Estimates from a network trained on simulations (not simulated directly)

With ML-r2SCAN+rVV10, we obtain for NH4Zn(HPO4)(H2PO4) (P2_1/c) an effective hole mass of 11 m0.
Calculations on the (001) surface of GaAlGe (Imma) with ML-r²SCAN yield a NH3 adsorption energy (r2SCAN) of -0.7 eV.